Values estimated by a neural network (not calculations)

When Cu3AgP8 (P21/c) is calculated with ML-r2SCAN+rVV10, the elastic shear modulus is 49 GPa. When the (10-14) facet of TlSbSe2 (No. 166) (from the bulk band edges) is calculated with ML-hybrid DFT (HSE06), the IP is 4.23 eV. We ran ML-r2SCAN+rVV10 on 1L MoSe2 on a TaN (110) electrode and found that its work of separation without relaxation is 1.43 J m⁻². When amorphous Ta82Ti10Ga8 oxide is calculated with ML-r2SCAN+rVV10 (remark: a learned potential made the glass), the ρ is 7.04 g/cc. We ran ML-r2SCAN+rVV10 on amorphous hafnium aluminum zirconium silicon oxynitride (Hf0.82Al0.1Zr0.05Si0.03O0.294N1.104) (remark: a learned potential made the glass) and found that its energy of formation from the elements is -2.10 eV atom⁻¹. We ran ML-DFT (r2SCAN) on the (10-10) facet of LiAgGa (No. 187) and found that its electron work function is 3.54 eV. When a neutral Sb vacancy in Tl2ZrSb2Te6 (C2/m) (Sb-rich) is calculated with ML-r2SCAN+rVV10, the formation enthalpy is 1.22 eV. When yttrium vacancy hopping in YCrTeO6 (No. 163) (ion charge: 3, path: the easiest) is calculated with ML-HSE06 on a learned potential's paths, the E_m is 3.58 eV.